AlSb(110)/BaSi2O5(100) stack
functional: ML-r2SCAN+rVV10
remark: this method failed a lab check
work per unit area to separate the interface into two free surfaces: 0.23 J/m^2

VN(100)/RbLaO2(10-14) stack
functional: ML-r2SCAN+rVV10
remark: this method failed a lab check
work per unit area to separate the interface into two free surfaces: 0.89 J/m^2

Fm-3m BaS(100) on Pbam PbZrO3(001)
functional: ML-r2SCAN+rVV10
remark: this method failed a lab check
work per unit area to separate the interface into two free surfaces: 1.32 J/m^2

rock-salt NbN(100)/Ba2ZnN2(101) stack
functional: ML-r2SCAN+rVV10
remark: this method failed a lab check
work per unit area to separate the interface into two free surfaces: 0.73 J/m^2